Estimated by a model fitted to DFT

## CoSi(111) on TiW(100) [bcc (100)]
ML-r²SCAN+rVV10 results
work of separation: 4.77 J/m²

## Bi(0001) on a PbF2(111) substrate
ML-r²SCAN+rVV10 results
remark: this method failed a lab check: a work of adhesion's change between two substrates
work of separation: 0.29 J/m²

## NiSi(011) on LiPd(10-11)
ML-r²SCAN+rVV10 results
work of separation: 2.67 J/m²

## Ta(100) on Bi2MgO6(110)
ML-r²SCAN+rVV10 results
remark: this method failed a lab check: work of separation
work of separation: 8.54 J/m²

## Ga(010) on a NiGe(210) substrate
ML-r²SCAN+rVV10 results
remark: this method has passed no lab check, and failed one on pairs that react
work of separation: 1.89 J/m²

## Pd2Si(10-10) on Bi(01-12)
ML-r²SCAN+rVV10 results
work of separation: 1.59 J/m²

## NiSi2(111) on ScSi(010)
ML-r²SCAN+rVV10 results
work of separation: 2.12 J/m²

## RuO2(110) on KAlF4(001)
ML-r²SCAN+rVV10 results
remark: this method failed a lab check: work of separation
work of separation: 0.18 J/m²

## BaCu2O2(001) on Ag2O3(010)
ML-r²SCAN+rVV10 results
work of separation: 2.55 J/m²

## YGe(001) on TiB(101)
ML-r²SCAN+rVV10 results
work of separation: 2.64 J/m²

## P4/mmm CuAu(001) on P4/nmm SmSF(001)
ML-r²SCAN+rVV10 results
remark: this method failed a lab check: work of separation
work of separation: 1.56 J/m²

## Ir(100) on Nb4O5(100)
ML-r²SCAN+rVV10 results
work of separation: 5.09 J/m²

## A15 W(100) on ScB2(11-20)
ML-r²SCAN+rVV10 results
work of separation: 4.78 J/m²

## Pd(001) on a C49-structured TiSi2(010) substrate
ML-r²SCAN+rVV10 results
remark: this method has passed no lab check, and failed one on pairs that react
work of separation: 4.52 J/m²

## R-3m Ti5Al2C3(0001) on Cmc21 Mg2PN3(100)
ML-r²SCAN+rVV10 results
remark: this method failed a lab check: work of separation
work of separation: 1.6 J/m²

## Pnma PtSi(100) on Fd-3m MgCu2(100)
ML-r²SCAN+rVV10 results
work of separation: 2.83 J/m²

## TiAlN2(001) [rock salt (100)] on YPt3(110)
ML-r²SCAN+rVV10 results
work of separation: 3.41 J/m²

## Zr2InN(10-10) on SiTe2(0001)
ML-r²SCAN+rVV10 results
work of separation: 1.53 J/m²

## TaO2(100) on BeSe(110)
ML-r²SCAN+rVV10 results
remark: this method failed a lab check: work of separation
work of separation: 1.47 J/m²

## P-3m1 SrZn2P2(0001) on I4/mmm Ba2SnO4(001)
ML-r²SCAN+rVV10 results
work of separation: 0.76 J/m²

## BaSrTi2O6(110) [perovskite (100)] on SrSnO3(010)
ML-r²SCAN+rVV10 results
work of separation: 2.98 J/m²

## TiN(001) on a NbN(110) substrate
ML-r²SCAN+rVV10 results
remark: this method has passed no lab check, and failed one on pairs that react
work of separation: 2.59 J/m²

## Y3TaO7(100) on Xe(110)
ML-r²SCAN+rVV10 results
work of separation: 0.2 J/m²

## Ca3WO6(001) on tetragonal PbTiO3(100)
ML-r²SCAN+rVV10 results
work of separation: 2.94 J/m²